Estimated by a model fitted to DFT

TiO2 in P42/mnm, W migration by the interstitial mechanism, rutile, charge +2; surrogate DFT (r2SCAN); migration barrier: 1.86 eV
Al2O3 in C2/m, C diffusing interstitially, θ-phase, q=+4; ML-DFT (r2SCAN); migration barrier: 1.72 eV
AlN, vacancy-mediated Cl diffusion on the N sublattice, q=-1; ML-predicted hybrid DFT (HSE06); migration barrier: 4.99 eV
Y2O3 in Ia-3, B diffusing interstitially, bixbyite, q=+3; ML-predicted DFT (r2SCAN); migration barrier: 2 eV
ZnTe, vacancy-mediated Hf diffusion on the Zn sublattice, q=-2; estimated DFT (r2SCAN); migration barrier: 1.57 eV
HfO2 in Pca2_1, vacancy-mediated Fe diffusion on the Hf sublattice, polar orthorhombic, q=-3; estimated DFT (r2SCAN); migration barrier: 2.85 eV
BeO in P6_3mc, vacancy-mediated Ti diffusion on the Be sublattice, wurtzite, q=0; surrogate DFT (r2SCAN); migration barrier: 2.36 eV
ZrO2 in P4_2/nmc, Co diffusing interstitially, tetragonal, q=+1; ML-predicted DFT (r2SCAN); migration barrier: 2.04 eV
SiO2 in P3_221, Fe diffusing interstitially, α-quartz, q=+3; estimated DFT (r2SCAN); migration barrier: 0.32 eV
GaP, Ru diffusing interstitially, q=+1; ML-estimated DFT (r2SCAN); migration barrier: 0.87 eV
SiC in F-43m, vacancy-mediated I diffusion on the C sublattice, 3C, q=+1; estimated DFT (r2SCAN); migration barrier: 5.43 eV
La2O3 in P-3m1, Sn diffusing interstitially, hexagonal, q=+2; ML-estimated DFT (r2SCAN); migration barrier: 1.25 eV
TaN in P-6m2, vacancy-mediated F diffusion on the Ta sublattice, WC-type; ML-estimated DFT (r2SCAN); migration barrier: 3.4 eV
AlAs in F-43m, Co migration by the interstitial mechanism, zinc-blende, charge 0; estimated DFT (r2SCAN); migration barrier: 0.44 eV
Si, Ta diffusing interstitially, q=+2; ML-predicted DFT (r2SCAN); migration barrier: 2.14 eV
GaSb, B diffusing interstitially, q=+3; ML-estimated hybrid DFT (HSE06); migration barrier: 0.8 eV
In2O3 in Ia-3, Mo diffusing interstitially, bixbyite, q=+2; estimated DFT (r2SCAN); migration barrier: 1.64 eV
HfSiO4 in I4_1/amd, vanadium diffusing interstitially, zircon-type, q=0; ML-DFT (r2SCAN); migration barrier: 0.97 eV
Si2N2O in Cmc21, Ga migration by the interstitial mechanism, orthorhombic, charge -1; surrogate hybrid DFT (HSE06); migration barrier: 0.8 eV
CaF2 in Fm-3m, As diffusing interstitially, fluorite-type, q=-1; surrogate hybrid DFT (HSE06); migration barrier: 0.71 eV
SnO2 in P4_2/mnm, As diffusing interstitially, rutile, q=+1; estimated DFT (r2SCAN); migration barrier: 0.76 eV
TiSi2 in Fddd, vacancy-mediated Au diffusion on the Si sublattice, C54; ML-DFT (r2SCAN); migration barrier: 1.31 eV
C in Fd-3m, vacancy-mediated Mn diffusion on the C sublattice, diamond-cubic, q=+1; ML-estimated DFT (r2SCAN); migration barrier: 8.12 eV
BAs in F-43m, Mn diffusing interstitially, zinc-blende, q=0; ML-estimated DFT (r2SCAN); migration barrier: 1.81 eV
ZnO, vacancy-mediated C diffusion on the O sublattice, q=-2; ML-estimated hybrid DFT (HSE06); migration barrier: 2.83 eV
Ga2O3 in C2/m, Pd diffusing interstitially, β-phase, q=+2; surrogate hybrid DFT (HSE06); migration barrier: 0.92 eV
NiSi2 in Fm-3m, vacancy-mediated Ga diffusion on the Ni sublattice, fluorite-type; surrogate DFT (r2SCAN); migration barrier: 3.45 eV
GeO2 in P4_2/mnm, S diffusing interstitially, rutile, q=+2; ML-estimated DFT (r2SCAN); migration barrier: 1.47 eV
MgO in Fm-3m, N migration by the interstitial mechanism, rock-salt, charge +3; surrogate hybrid DFT (HSE06); migration barrier: 1.52 eV
CdTe, Br diffusing interstitially, q=+3; ML-predicted DFT (r2SCAN); migration barrier: 0.91 eV
GaN in P63mc, Ge migration by the interstitial mechanism, wurtzite, charge 0; ML-hybrid DFT (HSE06); migration barrier: 1.25 eV
SnO in P4/nmm, Mo migration by the interstitial mechanism, tetragonal, charge 0; surrogate hybrid DFT (HSE06); migration barrier: 0.97 eV